Machine-learning estimates, not calculations

ML-predicted HSE06 gives Se at the N position neighboring vanadium in an interstitial position in hexagonal GaN (remark: shallow levels aren't counted) a transition level ε(+/2+) measured from the VBM of 2.36 eV.
ML-HSE06 predicts that Be on Si's site next to Fe on C's site in 4H-SiC has a binding energy (positive if they attract) (between neutral defects) of 4.45 eV.
surrogate r2SCAN gives B(i) with charge +1 in HfO2 (Pca21) (polar orthorhombic) a hopping barrier for long-range diffusion of 1.11 eV.
ML-predicted HSE06 predicts that migration of interstitial Ta in Al2O3 (C2/m) (θ-phase, charge +5) has a migration barrier of 2.5 eV.
surrogate HSE06 gives Ta substituting for Zn adjacent to the Ga_Se substitutional defect in zinc-blende ZnSe (F-43m) (remark: shallow levels aren't counted) a ε(+1/0) − E_V of 0.67 eV.
ML-predicted r2SCAN predicts that S interstitial with charge -2 in Y3Al5O12 (garnet) has a kinetic barrier to long-range diffusion of 1.21 eV.
ML-estimated HSE06 predicts that the nearest-neighbour configuration of a single Si atom replacing Hf and an interstitial N atom in Hf0.5Zr0.5O2 in hafnia's polar orthorhombic form, with Hf and Zr in alternate (001) planes has a binding energy (positive if they attract) (Si_Hf(0) + N_i(+1) → Si_Hf–N_i(+1)) of 1.4 eV.
surrogate HSE06 gives the Si_O substitutional defect and Cd occupying one Si site on neighbouring sites in α-quartz SiO2 a pair binding energy for a Fermi level at mid-gap of 3.81 eV.
estimated HSE06 gives N on B's site next to P on B's site in h-BN (P63/mmc) a binding energy associated with N_B(0) + P_B(-1) → N_B–P_B(-1) of 1.64 eV.
surrogate HSE06 gives a complex of Sn on the Ga sublattice and Ti on the Ga sublattice at nearest-neighbour separation in zinc-blende GaAs a binding energy when E_F lies at the valence band's top of -0.26 eV.
ML-predicted HSE06 gives scandium at a silicon site paired with substitutional zirconium on the silicon sublattice in β-Si3N4 (remark: shallow levels aren't counted) a transition level above valence band (-2/-3) of 5.47 eV.
ML-predicted HSE06 predicts that phosphorus on the oxygen site paired with zirconium replacing a tin atom in litharge-type SnO (remark: shallow levels aren't counted) has a (+1/0) level measured from the valence band maximum of 0.17 eV.